Estimates, from a fitted model

ML-estimated fundamental gap [electron-volts]:
Ba6P2SeCl10 = 3.1
O4 Sm2 Zn1 = 4.3
Tm0.11Y1.89O3 = 5.7
InBi2S4Cl0.25I0.75 = 1.5
Ag1 Fe1 S4 V1 = 0.8
Co1 O1 S1 Sr1 = 1.4
Ge1 In1 Se3 = 1.6
Al3 K4 Te15 = 1.3
Rh0.85Hf0.15F3 (P4/nmm, #129) = 2.5
Sr3Cu2(BrO2)2 = 1.5
H3C8O10 = 4.2
YAgHf0.96Zr0.04S4 = 1.9
Ge0.02Te0.99Pb0.98S0.01 = 0.30
Co0.2Mn0.8Cr2O4 = 2.8
P0.94Bi0.06Ru2Sb2 = 0.37
Cu0.88Li0.08Ag0.02InTe2 = 1.0
Mo1 Se3 Zn1 = 1.1
Nb1 Rb2 Se8 = 1.5
In5AgRu2S12 = 1.0
Ag1 Ga1 Te4 Zn2 = 1.5
CdNi(CN)4 = 4.0
Cs0.1Ag1.9P2H2O7 = 4.2
Ce1 Cl6 Cs2 Rb1 = 3.6
Cs2 S4 Zn3 = 4.0